A fitted model's guesses for possibly hypothetical materials (not calculations).

V3CrMn2 in P4/mmm
functional: ML-r2SCAN meta-GGA
mean sound speed: 4.00 km/s